| formula | space group | case | theory | remark | result |
|---|---|---|---|---|---|
| Ba5Sb4 | Cmce | Sb-site C (C_Sb) | ML-HSE | further charges may be stable | (0/−) charge transition level above the VBM 0.46 eV |
| Rb2TeCl6(111) [Fm-3m]/GaN(11-20) [P6_3mc] heterostructure | - | - | ML-r²SCAN+rVV10 with HSE06 band edges | - | valence-band offset (film minus the substrate) -1.26 eV |
| YCeO3 | Pnma | - | ML-r²SCAN | - | rigidity modulus 59 GPa |
| NbTaAg2Te5(111) slab | Fmmm | - | ML-r²SCAN+rVV10 | - | electron work function 4.66 eV |
| melt-quenched amorphous Ga0.2Si0.06Se0.74 | - | - | ML-r²SCAN+D3 | a learned potential made the glass | estimated bandgap without tail states 1.44 eV |
| Zr3CdK2S8(10-11) slab | R3m | - | ML-r²SCAN+rVV10 | - | specific surface energy 0.54 J m⁻² |
| calcium hafnate | I4/mcm | O-site Cl (Cl_O), in the growth that favours it most | ML-r²SCAN+rVV10 with HSE06 band edges | further charges may be stable | midgap formation energy 0.62 eV |
| Rh2CdO4(311) slab | Fd-3m | from the bulk band edges | ML-HSE | - | IP 5.57 eV |
| CdBeGe2As4 | I-4 | Ge-site In (In_Ge) | an ML model of the study of a defect (r²SCAN, against HSE06's band edges) | further charges may be stable | energy of formation of the defect with the Fermi energy at the gap centre, in the growth limit that favours it 0.06 eV |
| Cmm2 V2MoO8(010) on Fm-3m PbSe(100) | - | - | ML-r²SCAN+rVV10 with HSE06 band edges | - | valence-band offset (film minus the substrate) -2.17 eV |
| Cs2Cd3F8 | C2/m | - | ML-r²SCAN | - | conduction-band effective mass 0.55 m₀ |
| Y4Sc2O9 | P-3c1 | - | ML-r²SCANh | - | static k value 16.0 |
| I41/amd HfSiO4(100) on Pmc21 AlGaN2(010) [wurtzite (10-10)] | - | - | ML-r²SCAN+rVV10 | this method failed a lab check | work of separation (WoS) 1.36 J m⁻² |
| SrN6(113) [Fddd]/Hf2N2S(0001) [P-3m1] heterostructure | - | - | ML-r²SCAN+rVV10 with HSE06 band edges | - | valence-band offset (film minus the substrate) -1.70 eV |
| barium chromate(011) slab | P2_1/c | from the bulk band edges | ML-HSE | - | IP 8.20 eV |
| Ac5Al3 | C2/m | (010) surface | ML-r²SCAN | - | specific surface energy 0.78 J m⁻² |
| Sn2RbAsO3(011) slab | P2_1/c | from the bulk band edges | ML-r²SCAN | - | IP 4.30 eV |
| Ti5CrS8 | Pm | - | ML-r²SCAN | - | rigidity modulus 52 GPa |
| phosphorus | Cmce | dilute-limit Ga incorporation | ML-r²SCAN+rVV10 | - | ΔH_sol (elemental solute reference) 0.54 eV |
| TiZr5 | P-1 | (1-11) surface | ML-GGA-PBEsol | - | electron work function 3.89 eV |
| BeZn3Te4 | P-43m | neutral vacant Te site (Va_Te), Te-rich | ML-r²SCAN+D4 | - | formation energy 3.44 eV |
| 1L-WSSe (Se side down)/VN(100) interface | - | - | ML-r²SCAN+rVV10 with HSE06 band edges | this method failed a lab check | Schottky barrier height for electrons 0.57 eV |
| melt-quenched amorphous Ge0.14As0.16Sb0.11Te0.47Se0.12 | - | - | ML-HSE | a learned potential made the glass | estimated bandgap without tail states 1.43 eV |
| a-HfSiO4/MoHf interface | - | - | ML-r²SCAN | a learned potential made the glass; this method failed a lab check | effective workfunction Φ_eff 3.98 eV |